Machine-learning estimates:

We ran ML-r2SCAN on Al<sub>3</sub>C (R-3c) and found that its density is 2.73 g/cm³. We ran ML-r2SCAN on YScZn4 (Immm) and found that its interband ε2 (0.75 eV) is 31.5.